crystal & theory & unrelaxed work of separation [J/m²] \\
\hline
1L PtTe$_2$ supported on Au(100) & ML-r²SCAN+rVV10 & 1.06 \\
monolayer MoTe2 on Cu3Au(111) & ML-r²SCAN+rVV10 & 0.89 \\
1L α-In$_2$Se$_3$ (octahedral In down) supported on Sn(100) & ML-r²SCAN+rVV10 & 0.46 \\
1L PbI$_2$ supported on In(001) & ML-r²SCAN+rVV10 & 0.24 \\
1L PtSe$_2$ supported on HfSiS & ML-r²SCAN+rVV10 & 0.30 \\
monolayer PtSe2 on Cd(10-10) & ML-r²SCAN+rVV10 & 0.50 \\
1L WSSe (S side down) supported on Hf(0001) & ML-r²SCAN+rVV10 & 2.71 \\
monolayer PbI2 on W(110) & ML-r²SCAN+rVV10 & 2.02 \\